Machine-learning estimates, not calculations

| formula | functional | work of separation [J/m²] |
|---|---|---|
| chalcopyrite AgInTe$_2$(110) on a tetragonal InGaSb$_2$(100) [zincblende (110)] substrate | ML-estimated r2SCAN+rVV10 | 0.98 |
| tetragonal Mo$_2$B(001) on a tetragonal NbAs(001) substrate | ML-estimated r2SCAN+rVV10 | 5.08 |